Surrogate-model predictions

crystal	symmetry	system	functional	result
InP	F-43m	migration of interstitial N, zinc-blende, charge -3	ML-estimated r2SCAN	long-range migration barrier 1.62 eV
Y3Al5O12	-	+2 state of diffusing Fe interstitials, garnet	estimated HSE06	migration barrier 0.78 eV
bixbyite In2O3	-	Ag_In with a neighbouring V_In with charge -4	ML-estimated r2SCAN	migration barrier 1.94 eV
ZrO2	P42/nmc	As migration by the interstitial mechanism, tetragonal, charge +3	surrogate HSE06	migration barrier 1.93 eV
hafnon, HfSiO4	-	Mn interstitial in charge state 0	ML-estimated r2SCAN	migration barrier 0.58 eV
SiGe, ordered as zinc blende (the real alloy is random)	-	Cr interstitial, q = 0	ML-predicted r2SCAN	kinetic barrier to long-range diffusion 1.03 eV
α-quartz SiO2	-	interstitial S, q = +1	ML-estimated r2SCAN	rate-limiting migration barrier 0.84 eV
GaAs	F-43m	vacancy-mediated F diffusion, zinc-blende, on As's site, paired with a vacancy of As, charge -1	estimated HSE06	energy barrier for diffusion (excluding formation) 2.52 eV
ZrN	-	Te_N with a neighbouring V_N, rock-salt	ML-predicted r2SCAN	migration energy 4.26 eV
LaAlO3	R-3c	+6 state of Mo on interstitial sites, rhombohedral	ML-r2SCAN	migration energy 3.52 eV
Ga2O3	-	Ba on Ga moving with a neighbouring V_Ga with charge -4, β-phase	ML-estimated r2SCAN	rate-limiting migration barrier 2.43 eV
4H-SiC	-	Zn_Si–V_Si pair with charge +2	ML-predicted r2SCAN	kinetic barrier to long-range diffusion 4.11 eV
Cu2O	Pn-3m	N migration by the interstitial mechanism, cuprite, charge -1	ML-predicted r2SCAN	diffusion barrier 0.99 eV
Si2N2O	Cmc21	interstitial Ru diffusion, orthorhombic, charge +2	ML-predicted r2SCAN	migration barrier 0.78 eV
TiO2	I41/amd	F migration by the interstitial mechanism, anatase, charge -1	ML-predicted HSE06	kinetic barrier to long-range diffusion 0.5 eV
ZnTe	F-43m	Zr on interstitial sites, q = +2, zinc-blende	ML-predicted r2SCAN	migration barrier 1.53 eV